Please note that all values here are machine-learned estimates of the indicated method's results, not actual calculations or measurements. Some random noise has been added.

For rutile SnO2 containing an extra Au atom between lattice sites and a vacant O site as nearest neighbours, ML-estimated HSE06 gives the defect-pair binding energy (all species neutral, positive for attraction) as 3.96 eV.
For La(111) in contact with Hf-ended HfB2(0001) (aluminium diboride structure) across an interface containing P at an areal density of 3.9 nm^-2 (remark: not checked against measurements), the work of separation expected from ML-estimated r2SCAN is 2.94 J/m².
For Mo occupying one Ga site as a nearest neighbour of Na occupying one Ga site in InGaAs2, the pairing energy (isolated neutral defects minus neutral pair, positive if bound) expected from ML-estimated HSE06 is 1.2 eV.
For reference, the ML-estimated r2SCAN+rVV10 relaxed work of separation (cost per unit area of detaching the film, with the impurity on the more favourable face) for the In(101)/FeB-type HfSi(111) interface after the addition of C at a coverage of 1 ML (remark: this method has passed no lab check, and failed one on pairs that react) is about 1.0 J/m2.
Here the best-site segregation energy (interface minus semiconductor interior) for an interface between TaNi2Ga and Si(110) containing an extra Fe atom between lattice sites (remark: an idealized interface) is given by ML-estimated r2SCAN as about -2.24 eV.
Going by ML-estimated r2SCAN, the interfacial segregation energy (energy at the preferred interface site, taking the semiconductor interior as zero) for a single Sc interstitial placed at the Y3Ge5 (AlB2 type with ordered vacancies)-on-Si(111) interface (remark: an idealized interface) should be -0.4 eV.
Using ML-estimated HSE06, we find that the pair binding energy (energy of the isolated neutral defects minus that of the neutral pair) for an adsorbed Cr atom adjacent to an extra Co atom on the monolayer in monolayer MoTe2 is 0.6 eV.
Estimated pair stabilization energy (energy saved by combining two neutral defects into a neutral complex) for a single Ta interstitial and P on a host lattice site in adjacent positions in the germanium lattice (ML-estimated HSE06): 0.63 eV.
Going by ML-estimated r2SCAN+rVV10, the relaxed work of adhesion for a layer of Ni(111) on a substrate of bismite-type Bi2O3(-101) with a sheet density of 1.2e15 C atoms per cm² sandwiched between them (remark: this method failed a lab check: a work of adhesion's change between two substrates) should be 0.68 J/m².
For the segregation energy (minimum dopant energy over interface sites minus its energy within the semiconductor) for a single Co interstitial in the interfacial region of In/Ge(110) (remark: an idealized interface), the ML-estimated r2SCAN value is about -2.78 eV.
The interface segregation energy (lowest-energy interface site minus semiconductor bulk site) for the NiSi2 (fluorite type)/Ge(111) heterointerface hosting the Al-on-Ge substitution (remark: an idealized interface), according to ML-estimated r2SCAN, is -0.6 eV.
According to ML-estimated HSE06, the defect binding energy (pair and separate parts all uncharged, positive means bound) for the Ni-on-Ge substitution immediately neighbouring an interstitial Cr atom in germanium equals 2.0 eV.
Modelling Sb(0001) bonded to TaN-ended ε-TaN-type TaN(11-21) with F impurities at 5.7e14 cm⁻² in between (remark: not checked against measurements) with ML-estimated r2SCAN, one finds that the relaxed work of adhesion is about 0.0 J/m2.
When Sb occupying one Ge site paired with As occupying one Si site at nearest-neighbour distance in SiGe is treated with ML-estimated HSE06, the neutral-pair binding energy (positive when the pair is more stable than its separate neutral parts) is about 0.4 eV.
